Neural-network predictions for real and hypothetical materials (not first-principles results):

Pd₈Ir₂₁Ag₃Ti₁₆ (P6̄2m) by ML-r²SCAN → Drude plasma frequency 2.5 eV
Ga₂In₄Ba (Cmmm) by ML-r²SCAN → Drude plasma frequency 5.5 eV
B3As3Pt8 (Immm) by ML-r²SCAN → Drude plasma frequency 3.8 eV
PdFeO₄ (I4₁md) by ML-r²SCAN+U → Drude plasma frequency 1.3 eV
Rh₂₂In₁₂Cr₂Ti₃ (Fmm2) by ML-r²SCAN → Drude plasma frequency 2.1 eV
Hf₆SiBiO₂ (Fddd) by ML-r²SCAN+rVV10 → Drude plasma frequency 2.7 eV
Cu₅Zn₅ScLaSr (P2₁/c) by ML-r²SCAN → unscreened plasma frequency ωp from the r²SCAN functional 3.5 eV
Pt₂TaZr₃ (P4/mmm) by ML-r²SCAN → Drude plasma frequency 4.7 eV
InPd₃O (Pmc2₁) by ML-r²SCAN → Drude plasma frequency 2.9 eV
RhFeZrGe₂ (I4̄m2) by ML-r²SCAN → Drude plasma frequency 2.3 eV
Cu₂Ag₂MgSr (P3̄m1) by ML-r²SCAN → Drude plasma frequency 6.0 eV
AlNi₂TeSb₂ (Cmc2₁) by ML-r²SCAN → Drude plasma frequency 3.0 eV
Sn₃InCa₂La₂ (Cm) by ML-r²SCAN → Drude plasma frequency 2.0 eV
Pt₂Ir₃P₂ (Cmcm) by ML-r²SCAN → Drude plasma frequency 3.9 eV
V₂Hf₁₀Sb₃N₈ (P6̄2m) by ML-r²SCAN → Drude plasma frequency 2.8 eV
Y2Cu2Si (C2/m) by ML-r²SCAN → Drude plasma frequency 2.5 eV